Properties predicted by machine learning for known or invented materials (not calculations).

We ran ML-hybrid DFT (HSE06) on K2BeZrTe4 (space group P-42m) and found that its predicted band gap is 1.9 eV.
When CuAu(101) on Sr-ended SrHfO3(010) (orthorhombic perovskite structure) is calculated with ML-r2SCAN+rVV10 (remark: this method failed a lab check), the work of separation is 0.9 J/m².
When Hf11Zr19W6C34 (space group P63/mmc) is calculated with ML-DFT (r2SCAN), the shear modulus is 180 GPa.
When Fe-B-Ni glass (25 at.% B and 21 at.% Ni, balance Fe) is calculated with ML-DFT (r2SCAN) (remark: a learned potential made the glass), the density is 7.5 g/cm³.
We ran ML-DFT (r2SCAN) on praseodymium orthoniobate (space group P21/c) (remark: without LO-TO splitting) and found that its highest zone-center phonon is 839 cm-1.
We ran ML-DFT (r2SCAN) on Cs2HfTi2O8 (space group Pna21) and found that its predicted band gap is 3.8 eV.
When the (131) surface plane of Hf4InZn (space group Cmmm) is calculated with ML-DFT (r2SCAN), the surface energy is 1.8 J/m2.
We ran ML-DFT (r2SCAN) on amorphous Zr57Lu43 oxide (remark: a learned potential made the glass) and found that its static dielectric constant is 20.
We ran ML-DFT (r2SCAN) on the (110) surface plane of CsCl-type YAl and found that its work function is 3.5 eV.
When Pd15VO32 (space group P1) is calculated with ML-hybrid DFT (HSE06), the predicted band gap is 1.7 eV.
We ran ML-DD-RSH-CAM on a Ti_S center in LiCd2AlS4 (space group I-42m) (remark: further charges may be stable) and found that its transition level above valence band (0/-1) is 3.4 eV.
When the junction between In0.6875Ga0.3125As0.625Sb0.375 and In0.1875Ga0.8125Sb, strained to In0.125Ga0.875As (001) is calculated with ML-HSE06 + SOC (remark: this method failed a lab check), the hole barrier from the first layer into the second is -0.4 eV.
We ran ML-r2SCAN with HSE06 band edges on a Mn_Zn center in Zn2Si2AsP3 (space group C2) (remark: further charges may be stable) and found that its transition level above valence band (0/-1) is 1.8 eV.
When the (10-17) surface of ZnAlPS (space group R3m) is calculated with ML-r2SCAN+rVV10, the ionization potential is 5.9 eV.
When AgZnInS3 (space group Cm) is calculated with ML-DFT (r2SCAN), the mean lattice thermal conductivity with one isotope of each element at 300 K by the Boltzmann equation in r2SCAN is 2.2 W/(m K).
We ran ML-DFT (r2SCAN) on Cu3Hg3Be3In2BTe12 (space group I-4) and found that its bulk modulus is 51 GPa.
When Ba6MgW2 (space group Immm) is calculated with ML-DFT (r2SCAN), the formation energy is 0.2 eV/atom.
We ran ML-DFT (r2SCAN) on La5InAg2 (space group Immm) and found that its shear modulus is 14 GPa.
We ran ML-DFT (r2SCAN) on La in Al at 800 K and found that its free energy of segregation to grain boundaries is -1.8 eV.
When a film of ScAl3(100) [Pm-3m] on Sb(0001) [R-3m] is calculated with ML-r2SCAN+rVV10 (remark: this method failed a lab check), the work of separation is 1.0 J/m².
When VMo2Cr (space group P4/mmm) is calculated with ML-DFT (r2SCAN), the shear modulus is 103 GPa.
We ran ML-r2SCAN+rVV10, without spin-orbit coupling, over all directions on CsIn5Se8 (space group Cm) and found that its electron effective mass is 0.19 m_e.
We ran ML-r2SCAN+rVV10 with HSE06 band edges on R-3c Cr2O3(01-12) on I41/amd In2S3(001) and found that its valence offset (film less substrate) is -0.5 eV.
We ran ML-r2SCAN with HSE06 band edges on a Li_Zn center in Zn2Si2SbAs3 (space group C2) (remark: further charges may be stable) and found that its transition level above valence band (0/-1) is 0.0 eV.
We ran ML-r2SCAN+rVV10 on Pm-3m CsBr(110) on R3m ZrCl2(0001) (remark: this method failed a lab check) and found that its work of separation is 0.2 J/m².
We ran an ML model of a dielectric-dependent hybrid + SOC on CaSnO3/KTa0.5Nb0.5O3 on Na0.5Ag0.5TaO3(001) (remark: this method failed a lab check) and found that its hole barrier from the first layer into the second is -0.6 eV.
We ran ML-r2SCANh on Mg16TeSe15 (space group I-43m) and found that its formation energy is -1.5 eV/atom.
We ran ML-hybrid DFT (HSE06) on an In_Sn center in Ba2Sn3O8 (space group C2/m) (remark: further charges may be stable) and found that its transition level above valence band (0/-1) is 1.0 eV.
When FeIn2Se3S (space group P63/mmc) is calculated with ML-hybrid DFT (HSE06), the predicted band gap is 1.4 eV.
We ran ML-r2SCAN with HSE06 band edges on a Fe_Mg center in tetragonal dibarium magnesium disilicate (remark: further charges may be stable) and found that its transition level above valence band (0/-1) is 5.9 eV.
When a Sm_Cd center in Cu2CdGeSe2S2 (space group C2) is calculated with ML-r2SCAN with HSE06 band edges (remark: further charges may be stable; 4f levels left out), the transition level above valence band (+1/0) is 1.2 eV.
When SiAlZnON glass (20.7 at.% Si, 11.5 at.% Al, 7.6 at.% Zn, 48.2 at.% O and 12 at.% N) is calculated with ML-r2SCAN+rVV10 (remark: a learned potential made the glass), the density is 3.1 g/cm³.